{"formula": "InAs(100) (F-43m) covered by TiTe2(0001) (P-3m1)", "xc": "ML-r2SCAN+rVV10 with HSE06 band edges", "remark": "this method failed a lab check", "n-type Schottky barrier [eV]": 0.19}
{"formula": "MoSi-terminated Mo3Si(001) (A15 type)/Pb(111) interface", "xc": "ML-r2SCAN+rVV10", "remark": "this method failed a lab check", "ideal work of separation (W_sep) [J m-2]": 1.93}
{"formula": "Ba2HOBr", "sg": "P3m1", "case": "(0001) surface", "xc": "ML-r²SCAN", "surface energy σ [J m-2]": 0.33}
{"formula": "melt-quenched amorphous InNH (atomic ratio In:N:H = 38:12:50, ρ = 2.066 g/cm³)", "xc": "ML-r2SCAN+rVV10", "remark": "a learned potential made the glass", "modulus of elasticity [GPa]": 67}
{"formula": "Bi2SeTe3", "sg": "C2/m", "xc": "ML-r2SCAN+rVV10", "ΔE_f [eV/atom]": -0.19}
{"formula": "BiTaO4", "sg": "I4_1/amd, no. 141", "case": "oxygen diffusion via vacancies, ion charge: 2, path: the easiest", "xc": "ML-HSE06 on a learned potential's paths", "migration energy barrier [eV]": 0.56}
{"formula": "ZnCN2(110) (I-42d)/InP(100) (F-43m) stack, lattice match 2", "xc": "ML-r2SCAN+rVV10 with HSE06 band edges", "valence band discontinuity ΔE_v (positive if higher in ZnCN2) [eV]": -1.59}
{"formula": "GaGeCO6", "sg": "Cmce, no. 64", "xc": "ML-r²SCAN", "direction-averaged phonon thermal conductivity of the isotopically pure crystal at 300 K from the Boltzmann transport equation with r2SCAN [W m-1 K-1]": 7.9}
{"formula": "melt-quenched amorphous Al–Y–La–O (28.4 at.% Al, 7.6 at.% Y, 4 at.% La and 60 at.% O)", "xc": "ML-r2SCAN+rVV10", "remark": "a learned potential made the glass", "formation energy [eV/atom]": -3.42}
{"formula": "monolayer BiOBr on Cu(111)", "xc": "ML-r2SCAN+rVV10", "work per unit area to rigidly separate the interface [J m-2]": 0.43}
{"formula": "TiS2(0001) (P-3m1)/Cu2SiS3(010) (Cc) stack", "xc": "ML-r2SCAN+rVV10 with HSE06 band edges", "valence band discontinuity ΔE_v (positive if higher in TiS2) [eV]": 0.42}
{"formula": "BaTiF6(11-20) (R-3m) covered by PtTe2(0001) (P-3m1)", "xc": "ML-r2SCAN+rVV10 with HSE06 band edges", "remark": "this method failed a lab check", "n-type Schottky barrier [eV]": 0.80}